crystal & space group & system & functional & remark & charge-state transition level (+1/0) referenced to the VBM [eV] \\
\hline
MgAu$_{2}$O$_{4}$ (magnesium gold oxide) & Fd$\bar{3}$m, no. 227 & hydrogen interstitial & ML-DD-RSH-CAM & further charges may be stable & 2.6 \\